Surrogate-model predictions

{"formula": "P63mc ZnO(10-10) on I41/a CaWO4(101)", "xc": "estimated r²SCAN+rVV10", "work per unit area to separate the interface into two free surfaces [J/m^2]": 1.07}
{"formula": "cubic V3Sn(110)/CsCl-type LiTl(110)", "xc": "estimated r²SCAN+rVV10", "work per unit area to separate the interface into two free surfaces [J/m^2]": 2.48}
{"formula": "hexagonal LaBr3(11-20)/tetragonal BaHI(001)", "xc": "estimated r²SCAN+rVV10", "work per unit area to separate the interface into two free surfaces [J/m^2]": 0.31}
{"formula": "Fm-3m Pt(100) on F-43m TbNiSb(100)", "xc": "estimated r²SCAN+rVV10", "remark": "this method failed a lab check: work of separation", "work per unit area to separate the interface into two free surfaces [J/m^2]": 3.77}
{"formula": "hexagonal Ho(10-10)/hexagonal GaN(11-20)", "xc": "estimated r²SCAN+rVV10", "remark": "this method failed a lab check: work of separation", "work per unit area to separate the interface into two free surfaces [J/m^2]": 2.96}
{"formula": "Ce(111)/N-terminated Ti3AlN(111) stack", "xc": "estimated r²SCAN+rVV10", "remark": "this method has passed no lab check, and failed one on pairs that react", "reversible work per unit area to separate the interface into two free surfaces [J/m^2]": 3}
{"formula": "I4/m Ti5Se4(110) on Pnma TiSi(001)", "xc": "estimated r²SCAN+rVV10", "work per unit area to separate the interface into two free surfaces [J/m^2]": 1.82}
{"formula": "I4/mmm WSi2(001) on P4/nmm TaMoN(001)", "xc": "estimated r²SCAN+rVV10", "work per unit area to separate the interface into two free surfaces [J/m^2]": 2.91}
{"formula": "monoclinic BaBiO3(10-1)/cubic GaN(110)", "xc": "estimated r²SCAN+rVV10", "work per unit area to separate the interface into two free surfaces [J/m^2]": 1.55}
{"formula": "tetragonal Nb4O5(101)/rutile IrO2(100)", "xc": "estimated r²SCAN+rVV10", "work per unit area to separate the interface into two free surfaces [J/m^2]": 3.26}
{"formula": "CuAu(101)/MoC(10−10) stack", "xc": "estimated r²SCAN+rVV10", "remark": "this method has passed no lab check, and failed one on pairs that react", "reversible work per unit area to separate the interface into two free surfaces [J/m^2]": 2.95}
{"formula": "tetragonal Nb3B2(100)/zinc-blende ZnTe(110)", "xc": "estimated r²SCAN+rVV10", "remark": "this method failed a lab check: work of separation", "work per unit area to separate the interface into two free surfaces [J/m^2]": 1.84}
{"formula": "I-43d Cu15Si4(100) on Fm-3m LaSb(100)", "xc": "estimated r²SCAN+rVV10", "work per unit area to separate the interface into two free surfaces [J/m^2]": 1.67}
{"formula": "Ama2 Sr2GeSe4(010) on R3m GeTe(11-20)", "xc": "estimated r²SCAN+rVV10", "work per unit area to separate the interface into two free surfaces [J/m^2]": 0.52}
{"formula": "cubic C(110)/orthorhombic TlF(100)", "xc": "estimated r²SCAN+rVV10", "work per unit area to separate the interface into two free surfaces [J/m^2]": 0.47}
{"formula": "hexagonal La(0001)/cubic Ca3BiN(100)", "xc": "estimated r²SCAN+rVV10", "remark": "this method failed a lab check: work of separation", "work per unit area to separate the interface into two free surfaces [J/m^2]": 1.29}
{"formula": "TaN(10-11) (P-6m2)/hexagonal Ti2GaC(0001)", "xc": "estimated r²SCAN+rVV10", "work per unit area to separate the interface into two free surfaces [J/m^2]": 4.37}
{"formula": "orthorhombic TiGe2(111)/hexagonal Be(10-11)", "xc": "estimated r²SCAN+rVV10", "work per unit area to separate the interface into two free surfaces [J/m^2]": 2.09}
{"formula": "R-3m NaErS2(0001) on P-3m1 TiS2(0001)", "xc": "estimated r²SCAN+rVV10", "work per unit area to separate the interface into two free surfaces [J/m^2]": 0.39}
{"formula": "hexagonal MoSe2(0001)/rhombohedral RbLuS2(0001)", "xc": "estimated r²SCAN+rVV10", "work per unit area to separate the interface into two free surfaces [J/m^2]": 0.26}
{"formula": "rhombohedral PtTe(0001)/TiSi2(021) (Cmcm)", "xc": "estimated r²SCAN+rVV10", "work per unit area to separate the interface into two free surfaces [J/m^2]": 0.86}
{"formula": "cubic MgPd(110)/hexagonal ZrNi3(10-11)", "xc": "estimated r²SCAN+rVV10", "work per unit area to separate the interface into two free surfaces [J/m^2]": 3.28}
{"formula": "cubic Si(100)/rhombohedral Ba2BiSbO6(01-12)", "xc": "estimated r²SCAN+rVV10", "work per unit area to separate the interface into two free surfaces [J/m^2]": 1.45}
{"formula": "cubic FeS2(100)/tetragonal AlGaAs2(112) [zincblende (110)]", "xc": "estimated r²SCAN+rVV10", "work per unit area to separate the interface into two free surfaces [J/m^2]": 0.86}